Q: What does ML-HSE06 + SOC give for In<sub>x</sub>Ga<sub>1−x</sub>As (x = 0.125)/AlAs, coherently strained to (110)-oriented Ge (remark: this method failed a lab check)?
A: The conduction band offset (AlAs relative to In<sub>0.125</sub>Ga<sub>0.875</sub>As) is 0.2 eV.

Q: What does ML-HSE06 + SOC give for In<sub>0.3125</sub>Ga<sub>0.6875</sub>As<sub>0.75</sub>Sb<sub>0.25</sub>/In<sub>x</sub>Al<sub>1−x</sub>As (x = 0.75), coherently strained to (001)-oriented InP (remark: this method failed a lab check)?
A: The conduction band offset (In<sub>0.75</sub>Al<sub>0.25</sub>As relative to In<sub>0.3125</sub>Ga<sub>0.6875</sub>As<sub>0.75</sub>Sb<sub>0.25</sub>) is 0.0 eV.